Formula; Symmetry; Method; Remark; Result
a-(In2O3)0.74(Ta2O5)0.26; -; ML-r2SCAN+rVV10; a learned potential made the glass; mass density 7.3 g/cm^3
Ca8P2N3; Amm2, #38; ML-r²SCAN; -; ΔH_f -1.1 eV/atom